Compound & Space group & System & Functional & Remark & Result \\
\hline
K4Cd3Cu2Cl14 & C2/m & - & ML-HSE06 hybrid DFT & - & estimated E$_{gap}$ 2.50 eV \\
CaMg$_4$ZnTe$_2$O$_{12}$ & Pna2$_1$, #33 & - & ML-r2SCAN+rVV10 & - & electron effective mass 0.44 m_e \\
In$_{0.9375}$Ga$_{0.0625}$P$_{0.5625}$Sb$_{0.4375}$–In$_{0.6875}$Al$_{0.3125}$As$_{0.4375}$Sb$_{0.5625}$ heterointerface on InAs(001) & - & - & ML-HSE06 + spin-orbit coupling & this method failed a lab check & valence band offset ΔE$_v$ (positive if lower in the second layer) -0.13 eV \\
C17H15CoNO6 & C2/c & paired N-on-O and O-on-N antisites, charge: 0 & ML-r2SCAN+rVV10 & - & E$_f$ (close antisite pair) 2.21 eV \\
Ti3Cu3NiN3 & R-3 & - & ML-r2SCAN meta-GGA & - & estimated E$_{gap}$ 0.00 eV \\
Ca$_2$SnO$_4$(010) on top of YFeO$_3$(110) & - & - & ML-r2SCAN+rVV10 & this method failed a lab check & interfacial work of separation 2.19 J/m2 \\
Li2Te3 & Cmc21 & Li migration by the interstitial mechanism, charge: 1, path: the easiest & ML-r2SCAN+rVV10 on a learned potential's paths & - & migration energy ΔE$_m$ 0.20 eV \\
In$_x$Al$_{1-x}$As (x = 0.875)–Al$_x$Ga$_{1-x}$Sb (x = 0.5625) heterointerface on GaSb(001) & - & - & ML-HSE06 + spin-orbit coupling & this method failed a lab check & valence band offset ΔE$_v$ (positive if lower in the second layer) -0.39 eV \\
Ga$_4$TiO$_8$ & C2/m, #12 & Ru$_{Ti}$ center & ML-r2SCAN with HSE06 band edges & further charges may be stable & transition level ε(1+/0) measured from the VBM 2.00 eV \\
Na$_2$CeSb$_2$S$_6$ & P$\bar{1}$, #2 & - & ML-r2SCAN+rVV10 & - & effective mass of holes 1.47 m_e \\
Bi$_4$Zr$_3$O$_{12}$ & I$\bar{4}$3m, #217 & - & ML-r2SCAN meta-GGA & - & ion-clamped dielectric constant (r²SCAN) 5.41 \\
Ca2CrMo3P2Ru2 & Cmm2 & - & ML-PBEsol + spin-orbit coupling & - & electrical resistivity at 300 K 76 μΩ-cm \\